Approximate values from a learned model for known or invented materials.

Crystal; Symmetry; Method; Coefficient α of the linear-in-k spin splitting in the conduction band [eV Å]
Ca4N2S; No. 62; ML-r2SCAN + SOC; 0.0000
AcRh(AlO3)2; No. 2; ML-r2SCAN + SOC; 0.0000